Machine-learning estimates, not calculations

Calculations on F-43m BP(110) deposited on Pnnm OsSb2(110) with ML-r²SCAN+rVV10 yield an ideal work of separation (W_sep) of 1.9 J/m^2.